Compound, Space group, Method, ħω_p [eV]
OIrZnAl, "F-43m, #216", ML-r2SCAN meta-GGA, 4.68